# Predictions of a model fitted to DFT for possibly hypothetical materials (not first-principles results)

[ML-HSE06 + SOC] Ge0.625Si0.375/Ga0.875In0.125P heterojunction, (110) orientation, at the in-plane lattice constant of AlP (remark: this method failed a lab check): CBM of In0.125Ga0.875P relative to Si0.375Ge0.625 = 0.40 eV
[ML-r2SCAN+rVV10 with HSE06 band edges] monolayer Bi2Te3 on Ru(10-10) (remark: this method failed a lab check): electron Schottky barrier = -0.52 eV
[ML-r2SCAN+rVV10] amorphous Ga0.64Si0.36Ox (remark: a learned potential made the glass): mass density = 3.89 g/cm³
[ML-r2SCAN+rVV10] Ca2PI (R-3m) (remark: without LO-TO splitting): maximum zone-center phonon frequency (no LO-TO splitting) = 288 cm^-1